AlGaAs (18.75% Al)/AlAsP (6.25% P) on a (001) AlAs0.9375P0.0625 substrate
functional: ML-HSE06+SOC
remark: this method failed a lab check
Ec(AlAs0.9375P0.0625) - Ec(Al0.1875Ga0.8125As): -0.1 eV